Learned estimates of DFT results for materials that may not exist

compound  theory  remark  electron barrier [eV]
Al0.5P0.5O1.45N0.36/4H-SiC  ML-r²SCAN with hybrid band edges  a learned potential made the glass; this method failed a lab check  2.45